Estimates for ideal, clean interfaces

Calculations on LuMg(110)/Ti(0001) with ML-estimated r2SCAN+rVV10 yield a work of interfacial separation of 3.15 J/m².
Calculations on Ti(101̄0)/Li₂PdO₂(001) with ML-estimated r2SCAN+rVV10 (remark: this method failed a lab check: work of separation) yield a work of interfacial separation of 4.56 J/m².
With ML-estimated r2SCAN+rVV10, we obtain for Hf₃AlN(001)/ZrN(100) a work of interfacial separation of 2.49 J/m².
With ML-estimated r2SCAN+rVV10, we obtain for Re(0001) on TaN(001) (rock salt type) (remark: this method has passed no lab check, and failed one on pairs that react) a work of separation (WoS) of 3.84 J/m².